Estimates, from a fitted model

NaSi₂Br₉; ML-estimated highest phonon frequency; 450 cm⁻¹
Working with Ga₅As₃Se₃? Remember its ML-estimated highest phonon frequency is 290 cm⁻¹.
Input parameters for Na₂Pt₀.₆Rh₀.₄C₂: ML-estimated highest Raman-active frequency = 1700 cm⁻¹